Q: What does ML-r²SCAN+rVV10 give for the (101̄2) hexagonal Cl9 Fr3 Nb2 surface [P6₃/mmc] (from the bulk band edges)?
A: The valence band maximum below the vacuum level is 4.44 eV.